crystal	symmetry	system	functional	filled surface states above valence top [eV]
lithium hexafluoroarsenate	R-3, #148	(10-10) facet	ML-r2SCAN	0.438